Task: estimate the ML-r2SCAN result for Sc2RuGeSi (space group C2/m).
Answer: C$_{abs}$/V of a small sphere in water (700–1350 nm) 5.5 μm²/μm³